Properties predicted by machine learning for real and hypothetical materials (not calculations):

## SrCuMg14O16 in P4/mmm
ML-r2SCAN shifted to the HSE06 gap results
α_direct at λ = 589 nm: 0.0 per μm

## LaCo12Ni3As3 in P-1
ML-r²SCAN results
square root of the mean-square Fermi velocity: 2.13 ×10⁵ m/s

## LiAg2NbSe4 in P-42m
ML-r2SCAN+rVV10 results
mean phonon frequency: 160 cm^-1

## Hf3Mg3Re2NiPd5 in P-3m1
ML-r²SCAN results
elastic anisotropy (universal index): 0.49

## Ho3YbO6 in Cmc2_1
ML-r2SCAN and HSE06 results
longitudinal piezoelectric d constant maximised over direction: 2.7 pC/N

## Li8Co3Ge4O15 in Cm
ML-HSE06 results
magnetic energy difference ΔE = E_other − EFM (lowest-energy other order): -5 meV per magnetic atom

## RuGeS4 in P21/c
ML-r²SCAN results
net magnetization: 0.004 T

## Y3Rh2Fe in P-3m1
ML-r²SCAN results
interband contribution to ε2 at 3 eV: 9.5